Predictions of a model fitted to DFT for materials that may not exist (not simulated directly).

Calculations on tetragonal SrCoGa6 in P4/mmm with ML-r2SCAN meta-GGA yield a resistivity at 300 K of 18.9 μΩ cm.
Calculations on Pd dissolved in Co at 450 K with ML-r2SCAN meta-GGA yield a free energy of segregation to grain boundaries of -0.32 eV.
With ML-r2SCAN with HSE06 band edges, we obtain for interstitial Ti in Cd2TiGeO6 in P-42m (in the growth that favours it most) (remark: further charges may be stable) a formation energy with Fermi level in mid gap of 0.41 eV.
Calculations on monoclinic PbTeF6 in P21/c with ML-r2SCAN meta-GGA (remark: without LO-TO splitting) yield a highest zone-center phonon frequency of 582 cm⁻¹.
Calculations on cubic La2Pd6P in Fm-3m with ML-DFT (PBEsol) yield a formation energy of -0.86 eV per atom.
With ML-r2SCAN meta-GGA, we obtain for the (213) surface of ScAl4Sb5 in I-4 an ionization potential of 5.08 eV.
With ML-r2SCAN meta-GGA, we obtain for monoclinic Co2Ni3Pt9 in P2/m a predicted band gap of 0.00 eV.
Calculations on the Ga0.625In0.375As/Ga0.875In0.125P interface (substrate: In0.25Ga0.75As(001)) with ML-HSE06 + SOC (remark: this method failed a lab check) yield an electron barrier from the first layer into the second of 0.45 eV.
Calculations on a (011)-oriented orthorhombic WCoB4 surface in Pmma with ML-r2SCAN meta-GGA yield a work function of 4.79 eV.
Calculations on CdBaTe2 in Pmn21 with ML-r2SCAN and r2SCAN+rVV10 yield a static dielectric constant of 12.4.
With ML-r2SCAN meta-GGA, we obtain for CuS2 on Cd2SeTe (001) an interface energy of 0.09 J/m².
With ML-HSE06 hybrid DFT, we obtain for the O_{N} defect in hexagonal cuprous thiocyanate in P63mc (remark: further charges may be stable) a transition level above valence band (+1/0) of 0.66 eV.
With ML-r2SCAN+rVV10, we obtain for the Ag (001)/rock salt-structured VN (110) interface (remark: this method failed a lab check) a work of separation of 1.95 J/m².
With ML-r2SCAN+rVV10, we obtain for orthorhombic titanium(IV) sulphate in Pnma a shear modulus of 34.6 GPa.
With ML-r2SCAN with HSE06 band edges, we obtain for C on Sb's site in MgTa2Ir3Sb3 in Cc (in the growth that favours it most) (remark: further charges may be stable) a formation energy with Fermi level in mid gap of 5.52 eV.
Calculations on amorphous SiO2/HfO2 with an oxide layer of 75% P and 25% Lu with ML-r2SCAN meta-GGA (remark: a learned potential made the glass; this method failed a lab check; the HfO2 is largely crystalline) yield a threshold shift of -0.378 V.
With ML-r2SCAN+U, we obtain for a (411)-oriented orthorhombic BaCaMn2O6 surface in Pmc21 (from the bulk band edges) an ionization potential of 5.82 eV.
With ML-r2SCAN meta-GGA, we obtain for tetragonal Co2RuAu in P42/mmc a bulk modulus of 197 GPa.
Calculations on cubic CsAu (110)/orthorhombic SrCaSn (100) with ML-r2SCAN+rVV10 (remark: this method failed a lab check) yield a work of separation of 0.75 J/m².
Calculations on P63/mmc MoS2(0001) on Pm-3m BaSnO3(100) with ML-r2SCAN+rVV10 (remark: this method failed a lab check) yield a work of separation of 0.52 J/m².
With ML-r2SCAN+rVV10, we obtain for Ag2ZnGeTe4 in Pm a formation energy of -0.12 eV per atom.
Calculations on P4/nmm LaOBr(001) on P4mm PbTiO3(100) with ML-r2SCAN+rVV10 with HSE06 band edges yield a valence offset (film less substrate) of -2.25 eV.
With ML-r2SCAN meta-GGA, we obtain for the B–Ni exchange defect in hexagonal La3NiBS7 in P63 (charge: 0) an energy to exchange two nearby atoms of 2.11 eV.
Calculations on the Ga0.3125Al0.6875N/In0.0625Al0.25Ga0.6875N interface (substrate: AlN(0001)) with ML-HSE06 + SOC (remark: this method failed a lab check) yield an electron barrier from the first layer into the second of -0.81 eV.